All values below are estimates from a machine-learned model of what the named method would give, not calculations or measurements. Some random noise has been added.

The table lists the ML-predicted r²SCAN+rVV10 relaxed adhesion energy (work per area to split the interface, minimized over which surface keeps the impurity) for the Ir(111)/tetragonal zirconia-structured HfO2(101) interface after the addition of 6.7 atoms of N per square nanometre (remark: this method failed a lab check: a work of adhesion's change between two substrates) as 0.9 J m⁻².
Result for an oxygen vacancy adjacent to an interstitial fluorine atom in hafnium silicate (HfSiO4) (I41/amd), ML-predicted HSE06 hybrid DFT level, association energy for neutral defects (> 0 is attractive): about 8.9 eV.
Note on Mg occupying one Si site at the buried interface of Re (hcp)-covered Si(111) (remark: an idealized interface): bulk-to-interface transfer energy (dopant energy at the best interface site minus that in the semiconductor) with ML-predicted r2SCAN meta-GGA is -3.2 eV.
The ML-predicted HSE06 hybrid DFT prediction for the cumulative binding energy of a vacancy with two Te and one Ga on neighbouring lattice sites in diamond-cubic Ge (#227) (remark: all defects neutral) is 5.21 eV.
The ML-predicted HSE06 hybrid DFT E_bind (energy cost of separating the pair) for neutral defects for the complex formed by the Hf interstitial and the Co interstitial (Hf_i–Co_i) in ZB InP is 1.3 eV.
